Surrogate-model predictions

Formula	Method	Remark	Ideal work of separation [J/m²]
ThGe (100) on Os (0001)	ML-estimated r2SCAN+rVV10	-	3.63
Fm-3m Pt(111) on Pm-3m SrHg(110)	ML-estimated r2SCAN+rVV10	-	3.08
Na (110)/Ni₂Si (101) (Co2Si type)	ML-estimated r2SCAN+rVV10	this method has passed no lab check, and failed one on pairs that react	1.59
Bi (011̄2) on VN (100)	ML-estimated r2SCAN+rVV10	-	0.88
BaSnO₃ (100) on CsAu (110)	ML-estimated r2SCAN+rVV10	-	0.96
perovskite CaSnO₃ (001) on CaSnF₆ (011̄2)	ML-estimated r2SCAN+rVV10	-	1.21
Ta (100) on MnF₂ (100)	ML-estimated r2SCAN+rVV10	this method failed a lab check: work of separation	2.16
Fm-3m TaC(100) on P21/c Pt5Se4(001)	ML-estimated r2SCAN+rVV10	-	1.44
Ba₂Nb₅O₉ (001) on CsAu (100)	ML-estimated r2SCAN+rVV10	this method failed a lab check: work of separation	0.71
I4/mcm Co2B(101) on I4/mcm Ta2Si(211)	ML-estimated r2SCAN+rVV10	-	4.65
Tb (101̄1) on Li (100)	ML-estimated r2SCAN+rVV10	-	1.33
V₈N (110) on CoPt (001)	ML-estimated r2SCAN+rVV10	-	5.08
Hf₅Si₃ (101̄0) on rhombohedral LaAlO₃ (112̄0)	ML-estimated r2SCAN+rVV10	this method failed a lab check: work of separation	2.47
YAg (111) on In₂Ge₂O₇ (110)	ML-estimated r2SCAN+rVV10	this method failed a lab check: work of separation	2.66
TbAs (100) on ZnRh₂O₄ (100)	ML-estimated r2SCAN+rVV10	this method failed a lab check: work of separation	3.01
Ni₃Se₂ (101̄1) on RbI (100)	ML-estimated r2SCAN+rVV10	this method failed a lab check: work of separation	0.28
LaZn (110) on Nb₃Te₄ (101̄0)	ML-estimated r2SCAN+rVV10	-	1.7
ZrOS (110) on InSb (110)	ML-estimated r2SCAN+rVV10	-	0.53
R-3m BaGeF6(01-12) on Pnma Ca2Si(001)	ML-estimated r2SCAN+rVV10	-	1.47
ZrGe (001) on Ta₅Si₃ (110)	ML-estimated r2SCAN+rVV10	-	3.84
CaAg (010) on Fe₃C (110)	ML-estimated r2SCAN+rVV10	-	2.15
TiRe (100) on Nb₃Pt (110)	ML-estimated r2SCAN+rVV10	-	5.55
MoP (101̄0) on La₂SiO₅ (100)	ML-estimated r2SCAN+rVV10	this method failed a lab check: work of separation	0.98
HfB₂ (101̄1) on Bi₂Te₃ (0001)	ML-estimated r2SCAN+rVV10	this method failed a lab check: work of separation	0.97